Machine-learning estimates, not calculations

4H-SiC, complex of the N_i defect and Ti at a site normally held by C at nearest-neighbour separation; ML-estimated HSE06; fixed-charge binding energy for Ti_C(+2) + N_i(+1) → Ti_C–N_i(+3) 0.92 eV